Estimates for ideal, clean interfaces

ML-predicted r²SCAN+rVV10 gives F-43m CdTe(110) on P42/m PdS(101) a work of separation W_sep of 1.07 J/m². ML-predicted r²SCAN+rVV10 gives the Al-terminated 211 MAX-type Nb2AlC (0001)/Nb (110) interface (remark: this method has passed no lab check, and failed one on pairs that react) a work of separation W_sep of 4.08 J/m². ML-predicted r²SCAN+rVV10 gives the Ni2Ge (001)/Sr2NBr (0001) interface (remark: this method failed a lab check: work of separation) a work of separation W_sep of 0.76 J/m². ML-predicted r²SCAN+rVV10 predicts that P42/nmc ZrO2(001) on C2/c NdB3O6(10-1) has a work of separation W_sep of 1.33 J/m². ML-predicted r²SCAN+rVV10 gives the BP (110)/MoO3 (100) interface a work of separation W_sep of 1.15 J/m². ML-predicted r²SCAN+rVV10 predicts that the Ir3Ge7 (100)/SrS2 (112) interface (remark: this method failed a lab check: work of separation) has a work of separation W_sep of 1.05 J/m². ML-predicted r²SCAN+rVV10 predicts that the Pd7Se4 (010)/IrSi (011) interface has a work of separation W_sep of 2.59 J/m². ML-predicted r²SCAN+rVV10 gives the Nb6C5 (021)/AuSn (10-11) interface a work of separation W_sep of 2.16 J/m². ML-predicted r²SCAN+rVV10 predicts that the LaRh (001)/VRh3 (100) interface has a work of separation W_sep of 3.33 J/m². ML-predicted r²SCAN+rVV10 gives P63/mmc Tm(10-10) on P63/mmc Ti2AlC(0001) a work of separation W_sep of 3.01 J/m². ML-predicted r²SCAN+rVV10 predicts that the SrAg5 (0001)/Y2C (0001) interface has a work of separation W_sep of 2.22 J/m². ML-predicted r²SCAN+rVV10 predicts that the Ag (111)/cubic CsPbBr3 (100) interface (remark: this method failed a lab check: work of separation) has a work of separation W_sep of 0.59 J/m². ML-predicted r²SCAN+rVV10 predicts that the Zr5Al3C (10-10)/Ba3TiS5 (001) interface (remark: this method failed a lab check: work of separation) has a work of separation W_sep of 1.22 J/m². ML-predicted r²SCAN+rVV10 gives I4/mmm NbGa3(112) on Pnma GeS(001) (remark: this method failed a lab check: work of separation) a work of separation W_sep of 0.91 J/m². ML-predicted r²SCAN+rVV10 gives the Pd3Sn (100)/YCo5 (10-10) interface a work of separation W_sep of 3.53 J/m². ML-predicted r²SCAN+rVV10 predicts that the orthorhombic perovskite-type YAlO3 (001)/RuAl (110) interface (remark: this method failed a lab check: a work of adhesion's change between two substrates) has a work of separation W_sep of 1.74 J/m². ML-predicted r²SCAN+rVV10 gives the Mg (10-11)/Dy (0001) interface a work of separation W_sep of 1.75 J/m². ML-predicted r²SCAN+rVV10 predicts that the LiPd (0001)/NbB (010) interface has a work of separation W_sep of 4.09 J/m². ML-predicted r²SCAN+rVV10 predicts that the ScAlN2 (110) [wurtzite (10-10)]/Ca3SiO (100) interface has a work of separation W_sep of 1.68 J/m². ML-predicted r²SCAN+rVV10 predicts that the PdCoO2 (01-12)/NbFeSb (110) interface (remark: this method failed a lab check: work of separation) has a work of separation W_sep of 2.88 J/m². ML-predicted r²SCAN+rVV10 predicts that the Ta-terminated aluminium diboride-type TaB2 (0001)/TiN (001) interface (remark: this method has passed no lab check, and failed one on pairs that react) has a work of separation W_sep of 2.78 J/m². ML-predicted r²SCAN+rVV10 gives the Mo3Ge (111)/RbNdO2 (0001) interface (remark: this method failed a lab check: work of separation) a work of separation W_sep of 0.64 J/m². ML-predicted r²SCAN+rVV10 gives the Mo (111)/MgPd (110) interface a work of separation W_sep of 2.94 J/m². ML-predicted r²SCAN+rVV10 gives Pm-3m TaIr3(110) on F-43m GaSb(110) (remark: this method failed a lab check: work of separation) a work of separation W_sep of 3.13 J/m². ML-predicted r²SCAN+rVV10 predicts that Fm-3m Au(111) on P4/mmm MnIr(110) has a work of separation W_sep of 3.29 J/m². ML-predicted r²SCAN+rVV10 gives the DyH2 (111)/YCu5 (0001) interface a work of separation W_sep of 2.07 J/m². ML-predicted r²SCAN+rVV10 predicts that the Ir2P (111)/TaP (001) interface has a work of separation W_sep of 5.06 J/m². ML-predicted r²SCAN+rVV10 predicts that the VIr3 (100)/Cu2O (110) interface (remark: this method failed a lab check: work of separation) has a work of separation W_sep of 3.27 J/m². ML-predicted r²SCAN+rVV10 gives R-3m RbDyO2(0001) on R3m CsGeI3(11-20) a work of separation W_sep of 0.26 J/m². ML-predicted r²SCAN+rVV10 gives the rhombohedral GeTe (11-20)/B6As (10-11) interface a work of separation W_sep of 2 J/m². ML-predicted r²SCAN+rVV10 gives the TiRu (100)/ScAlN2 (010) [wurtzite (10-10)] interface (remark: this method failed a lab check: work of separation) a work of separation W_sep of 2.48 J/m². ML-predicted r²SCAN+rVV10 gives the Si2N2O (100)/GaPO4 (0001) interface a work of separation W_sep of 1.64 J/m².